Rough figures, taken from calculations and perturbed at random

crystal, symmetry, case, functional, remark, result
low quartz (silica), -, sulfur-for-oxygen substitution adjacent to an oxygen interstitial (S_O–O_i), approximate HSE06 hybrid DFT, -, binding energy of the complex for S_O× + O_i′′ → (S_O-O_i)′′ (positive = bound) 1.11 eV
monoclinic zirconium dioxide, -, fluorine-for-oxygen substitution adjacent to a titanium-for-zirconium substitution (FO–TiZr), approximate HSE06 hybrid DFT, -, binding energy of the complex for F_O• + Ti_Zr′ → (F_O-Ti_Zr)× (positive = bound) 0.71 eV
germanium-I, -, arsenic substitutional adjacent to a carbon substitutional (AsGe–CGe), approximate HSE06 hybrid DFT, -, binding energy of the complex for As_Ge• + C_Ge× → (As_Ge-C_Ge)• (positive = bound) -0.29 eV
wurtzite gallium nitride, -, sulfur-for-nitrogen substitution adjacent to interstitial hydrogen (S_N–H_i), approximate HSE06 hybrid DFT, -, binding energy of the complex for S_N• + H_i• → (S_N-H_i)•• (positive = bound) -0.44 eV
h-BN, P63/mmc, Mg on B's site next to Mg on B's site, approximate HSE06 hybrid DFT, Mg_B–Mg_B(+2) can rearrange into a lower defect; the host may rearrange around Mg_B–Mg_B(+2); Mg_B–Mg_B can rearrange into a lower defect, binding energy of the complex for Mg_B• + Mg_B• → (Mg_B-Mg_B)•• (positive = bound) 1.55 eV
beta-gallium(III) oxide, No. 12, aluminum-for-gallium substitution adjacent to a zirconium-for-gallium substitution (AlGa–ZrGa), approximate HSE06 hybrid DFT, -, binding energy of the complex for EF at the CBM (positive = bound) -0.04 eV
alpha-Al2O3, R-3c, Ca on Al's site next to Zr on Al's site, approximate HSE06 hybrid DFT, -, binding energy of the complex for Ca_Al′ + Zr_Al× → (Ca_Al-Zr_Al)′ (positive = bound) 0.36 eV
IGZO, No. 10, "nitrogen-for-oxygen substitution adjacent to interstitial fluorine (N_O–F_i), chemically ordered alloy", approximate HSE06 hybrid DFT, N_O–F_i can rearrange into a lower defect; F_i can rearrange into a lower defect, binding energy of the complex for EF at the CBM (positive = bound) -0.66 eV
carbon, No. 227, aluminum substitutional adjacent to a carbon interstitial (Al_C–C_i), approximate HSE06 hybrid DFT, -, binding energy of the complex for Al_C′ + C_i× → (Al_C-C_i)′ (positive = bound) 1.72 eV
monoclinic hafnia, -, scandium-for-hafnium substitution adjacent to a strontium-for-hafnium substitution (ScHf–SrHf), approximate HSE06 hybrid DFT, the host may rearrange around Sc_Hf–Sr_Hf(0); the host may rearrange around Sr_Hf(0), binding energy of the complex for neutral pair from neutral constituents (positive = bound) 0.98 eV
disilicon dinitride oxide, No. 36, boron-for-silicon substitution adjacent to an oxygen vacancy (BSi–VO), approximate HSE06 hybrid DFT, -, binding energy of the complex for EF at midgap (positive = bound) 0.55 eV
ZrSiO4, I41/amd, N on O's site next to N on O's site, approximate HSE06 hybrid DFT, -, binding energy of the complex for N_O′ + N_O′ → (N_O-N_O)′′ (positive = bound) -0.67 eV
wurtzite aluminum nitride, -, boron-for-aluminum substitution adjacent to a scandium-for-aluminum substitution (BAl–ScAl), approximate HSE06 hybrid DFT, -, binding energy of the complex for B_Al× + Sc_Al× + e⁻ → (B_Al-Sc_Al)′ (positive = bound) 0.46 eV
diamond cubic silicon, No. 227, arsenic substitutional adjacent to a silicon interstitial (As_Si–Si_i), approximate HSE06 hybrid DFT, As_Si–Si_i(0) has rearranged away from the named sites, binding energy of the complex for EF at midgap (positive = bound) 0.4 eV
zincblende indium phosphide, -, selenium-for-phosphorus substitution adjacent to a phosphorus vacancy (SeP–VP), approximate HSE06 hybrid DFT, -, binding energy of the complex for EF at midgap (positive = bound) -0.18 eV
4H-silicon carbide, No. 186, aluminum-for-silicon substitution adjacent to a chlorine-for-carbon substitution (AlSi–ClC), approximate HSE06 hybrid DFT, -, binding energy of the complex for Al_Si′ + Cl_C• → (Al_Si-Cl_C)× (positive = bound) 0.8 eV
wurtzite zinc oxide, No. 186, fluorine-for-oxygen substitution adjacent to a magnesium-for-zinc substitution (FO–MgZn), approximate HSE06 hybrid DFT, -, binding energy of the complex for neutral pair from neutral constituents (positive = bound) 0.04 eV
anatase titanium dioxide, -, aluminum-for-titanium substitution adjacent to a nitrogen-for-oxygen substitution (AlTi–NO), approximate HSE06 hybrid DFT, -, binding energy of the complex for Al_Ti′ + N_O′ → (Al_Ti-N_O)′′ (positive = bound) -0.35 eV
zinc-blende SiGe, F-43m, "P on Si's site next to interstitial H, an ordered alloy", approximate HSE06 hybrid DFT, P_Si(+1) can rearrange into a lower defect, binding energy of the complex for EF at the CBM (positive = bound) 0.01 eV
zincblende boron arsenide, -, silicon-for-arsenic substitution adjacent to an arsenic vacancy (SiAs–VAs), approximate HSE06 hybrid DFT, Si_As–v_As(-1) can rearrange into a lower defect; v_As(0) can rearrange into a lower defect, binding energy of the complex for Si_As′ + V_As× → (Si_As-V_As)′ (positive = bound) -0.27 eV
hafnon (hafnium silicate), -, fluorine-for-oxygen substitution adjacent to a phosphorus-for-silicon substitution (FO–PSi), approximate HSE06 hybrid DFT, -, binding energy of the complex for F_O• + P_Si• → (F_O-P_Si)•• (positive = bound) -1.42 eV
β-silicon nitride, No. 176, magnesium-for-silicon substitution adjacent to silicon on the nitrogen site (MgSi–SiN), approximate HSE06 hybrid DFT, -, binding energy of the complex for Mg_Si′ + Si_N• → (Mg_Si-Si_N)× (positive = bound) 2.9 eV
cassiterite (tin dioxide), -, nitrogen-for-oxygen substitution adjacent to a niobium-for-tin substitution (NO–NbSn), approximate HSE06 hybrid DFT, -, binding energy of the complex for N_O× + Nb_Sn• → (N_O-Nb_Sn)• (positive = bound) -0.58 eV
rhombohedral LaAlO3, R-3c, Ca on La's site next to a vacancy of O, approximate HSE06 hybrid DFT, -, binding energy of the complex for EF at the VBM (positive = bound) 0.19 eV